{"formula": "a-Si0.58Zr0.42O0.878N0.748", "xc": "ML-r²SCAN+rVV10", "remark": "a learned potential made the glass", "Young's modulus E [GPa]": 139}
{"formula": "(114)-oriented AlCrGa2Ru4 surface", "sg": "I4_1/amd, #141", "xc": "ML-RPBE", "H adsorption energy (RPBE) [eV]": -0.6}
{"formula": "LuZrO3F", "sg": "R-3m", "case": "F migration by the interstitial mechanism, charge: -1, path: the easiest", "xc": "ML-r²SCAN on a learned potential's paths", "migration barrier [eV]": 0.8}
{"formula": "Ca2Se3Sr", "sg": "P-3m1, #164", "case": "F atom occupying a Se lattice site (FSe), at the allowed chemical potentials that minimize its formation energy", "xc": "ML-r²SCAN+rVV10 with HSE06 band edges", "remark": "further charges may be stable", "formation energy with the Fermi level at midgap [eV]": -0.1}
{"formula": "SrCoN2", "sg": "I-42d", "case": "(110) surface", "xc": "ML-DFT (r2SCAN)", "surface energy σ [J m-2]": 0.8}
{"formula": "rhombohedral RbErS2(10-14)/orthorhombic CsS(011)", "xc": "ML-r²SCAN+rVV10", "remark": "this method failed a lab check", "work per unit area to separate the interface into two free surfaces [J m-2]": 0.3}
{"formula": "LiPtRhO4", "sg": "Imma", "case": "neutral O vacancy, O-rich", "xc": "ML-DFT (r2SCAN)", "energy of formation [eV]": 2.6}
{"formula": "(100)-oriented Rh2Sr5 surface", "sg": "C2/c, #15", "xc": "ML-RPBE", "DFT-RPBE CH3 adsorption energy [eV]": 0.5}
{"formula": "amorphous Sb21Nb12Te67", "xc": "ML-r²SCAN with HSE06's shift", "remark": "a learned potential made the glass; this method failed a lab check", "estimated Tauc bandgap Eg [eV]": 0.7}
{"formula": "amorphous Sc₀.₅₅Hf₀.₄₅O₁.₇₂₅", "xc": "ML-r²SCAN+rVV10", "remark": "a learned potential made the glass", "energy of formation ΔEf [eV atom⁻¹]": -3.8}
{"formula": "(100)-oriented F6KMoY2 surface", "sg": "Fm-3m, #225", "xc": "ML-r²SCAN+U", "valence band maximum below the vacuum level [eV]": 3.3}
{"formula": "Cu(001) on TiAl-ended Ti3AlN(001) (antiperovskite structure)", "xc": "ML-r²SCAN+rVV10", "remark": "this method failed a lab check", "reversible work per unit area to separate the interface into two free surfaces [J m-2]": 3.3}